ML-r2SCAN gives monoclinic Al2NiPd8 (C2/m) a plasmonic quality −ε1/ε2 at 633 nm of 0.48.